The room-temperature ML-estimated energy gap of Hg2DyAg3Se4 comes to 1.0 eV.

The room-temperature ML-estimated refraction index of K4Zn6CO10 comes to 1.74.